Rough figures, taken from calculations and perturbed at random

crystal  symmetry  case  method  remark  result
diamond cubic Si  No. 227  Crᵢ–C_Si  approximate DFT-HSE06  -  E_bind (Fermi level in the middle of the gap, positive if bound) -0.38 eV
wurtzite GaN  No. 186  Nᵢ–Al_Ga  approximate DFT-HSE06  -  E_bind (Al_Ga× + Nᵢ• -> (Al_Ga–Nᵢ)•, positive if bound) 0.1 eV
monoclinic HfO2  P21/c  La on Hf's site next to La on Hf's site  approximate DFT-HSE06  the host may rearrange around La_Hf–La_Hf(+1); a lower state of La_Hf–La_Hf(+1) may be missing; the host may rearrange around La_Hf(+1)  E_bind (La_Hf× + La_Hf• -> (La_Hf–La_Hf)•, positive if bound) 0.57 eV
monoclinic HfZrO₄  No. 7  C_O–Al_Hf, an ordered alloy  approximate DFT-HSE06  -  E_bind (neutral defects, positive if bound) 3.85 eV
wurtzite ZnO  No. 186  Sn_Zn–Ga_Zn  approximate DFT-HSE06  -  E_bind (Ga_Zn• + Sn_Zn• + e⁻ -> (Ga_Zn–Sn_Zn)•, positive if bound) -0.1 eV
Al2O3  C2/m  Si migration by the interstitial mechanism, θ-phase, charge 0  approximate DFT-HSE06  -  migration barrier along [0 1 0] 0.22 eV
cubic BAs  No. 216  Te–vacancy pair moving on the As sublattice, zinc-blende, q=-2  approximate DFT-r2SCAN  In r2SCAN the search met a form with two or more host atoms on other elements' sites, 8.0 eV under the path's top; The r2SCAN search in 64 sites also met a path whose top is at only about 7.8 eV; The program warned of excitonic_instability at the lowest form or on the highest hop, so an electronic state may not be the lowest  migration barrier for 3D percolation 9.03 eV
rutile SnO2  P42/mnm  N on O's site next to a vacancy of O  approximate DFT-HSE06  -  E_bind (Fermi level in the middle of the gap, positive if bound) 0.45 eV